Estimates for ideal, clean interfaces

{"formula": "P63/m Nb3S4(10-10) on Cmcm SrSn(111)", "xc": "ML-r2SCAN+rVV10", "ideal work of separation (W_sep) [J/m^2]": 1.24}
{"formula": "Zr (10-10) grown on TaON (100)", "xc": "ML-r2SCAN+rVV10", "remark": "this method failed a lab check: work of separation", "ideal work of separation (W_sep) [J/m^2]": 3.13}
{"formula": "Ru (0001) grown on CaGa2As2 (11-20)", "xc": "ML-r2SCAN+rVV10", "remark": "this method failed a lab check: work of separation", "ideal work of separation (W_sep) [J/m^2]": 2.67}
{"formula": "AuZn (110) grown on cubic LaAlO3 (110)", "xc": "ML-r2SCAN+rVV10", "remark": "this method failed a lab check: work of separation", "ideal work of separation (W_sep) [J/m^2]": 1.19}
{"formula": "Ce(001) on LaScO3(100) (orthorhombic perovskite structure)", "xc": "ML-r2SCAN+rVV10", "remark": "this method failed a lab check: a work of adhesion's change between two substrates", "separation work [J/m^2]": 1.7}
{"formula": "Fm-3m Cu(100) on Pm-3m AuZn(110)", "xc": "ML-r2SCAN+rVV10", "ideal work of separation (W_sep) [J/m^2]": 2.99}
{"formula": "Mg (0001) grown on 6H SiC (0001)A", "xc": "ML-r2SCAN+rVV10", "remark": "this method failed a lab check: work of separation", "ideal work of separation (W_sep) [J/m^2]": 2.05}
{"formula": "Ag2SO4 (011) grown on cubic CdS (110)", "xc": "ML-r2SCAN+rVV10", "ideal work of separation (W_sep) [J/m^2]": 0.94}
{"formula": "P63/mmc BaNiO3(10-10) on Fm-3m KCl(110)", "xc": "ML-r2SCAN+rVV10", "ideal work of separation (W_sep) [J/m^2]": 0.46}
{"formula": "rock salt-structured VC (001) with a La (001) overlayer", "xc": "ML-r2SCAN+rVV10", "remark": "this method has passed no lab check, and failed one on pairs that react", "separation work [J/m^2]": 2.34}
{"formula": "AuZn (111) grown on YGe (010)", "xc": "ML-r2SCAN+rVV10", "ideal work of separation (W_sep) [J/m^2]": 2.38}
{"formula": "I4/mmm Mn2Au(001) on I4/mcm Ba3SiO5(001)", "xc": "ML-r2SCAN+rVV10", "remark": "this method failed a lab check: work of separation", "ideal work of separation (W_sep) [J/m^2]": 0.93}